Q: What does ML-r2SCAN+rVV10 with HSE06 band edges give for Ag vacancy in CaAgAs (space group P63/mmc) (remark: further charges may be stable)?
A: The (+/0) charge transition level above the VBM is 0.01 eV.

Q: What does ML-r2SCAN with HSE06 band edges give for a Br vacancy defect in Y3O4Br (space group Cmcm) (remark: further charges may be stable)?
A: The (+/0) charge transition level above the VBM is 4.24 eV.

Q: What does ML-r2SCAN+rVV10 with HSE06 band edges give for V on Te's site in CdTe (space group P6422) (remark: further charges may be stable)?
A: The (+/0) charge transition level above the VBM is 0.47 eV.

Task: estimate the ML-r2SCAN+rVV10 with HSE06 band edges result for a Te-on-Hg antisite defect in ordered Zn0.5Hg0.5Te (space group Pmc21) (remark: further charges may be stable).
Answer: (+/0) charge transition level above the VBM 0.17 eV

Q: What does ML-r2SCAN with HSE06 band edges give for B on Zn's site in Zn2(N3)N (space group Pna21) (remark: further charges may be stable)?
A: The (+/0) charge transition level above the VBM is 2.75 eV.

Q: What does ML-DD-RSH-CAM give for a Ga-on-Al antisite defect in AlGaSr2Te5 (space group Cmc21) (remark: further charges may be stable)?
A: The (+/0) charge transition level above the VBM is 0.01 eV.

Task: estimate the ML-DD-RSH-CAM result for Si on Ga's site in Ga4GeAs2Te (space group I-42m) (remark: further charges may be stable).
Answer: (+/0) charge transition level above the VBM 1.18 eV

Q: What does ML-HSE06 give for a substitutional Al impurity at the Zn site in WZn2O4 (space group C2/c) (remark: further charges may be stable)?
A: The (+/0) charge transition level above the VBM is 1.17 eV.

Task: estimate the ML-DD-RSH-CAM result for an In-on-Zn antisite defect in In2Zn3S6 (space group R3) (remark: further charges may be stable).
Answer: (+/0) charge transition level above the VBM 3.03 eV

Task: estimate the ML-r2SCAN+rVV10 with HSE06 band edges result for Te on Be's site in BeMgTe2 (space group P3m1) (remark: further charges may be stable).
Answer: (+/0) charge transition level above the VBM 0.55 eV

Task: estimate the ML-r2SCAN with HSE06 band edges result for a substitutional N impurity at the O site in VTa9O25 (space group I-4) (remark: further charges may be stable).
Answer: (+/0) charge transition level above the VBM 1.06 eV

Q: What does ML-r2SCAN with HSE06 band edges give for a substitutional Br impurity at the O site in ZrY2CaO6 (space group R3) (remark: further charges may be stable)?
A: The (+/0) charge transition level above the VBM is 5.16 eV.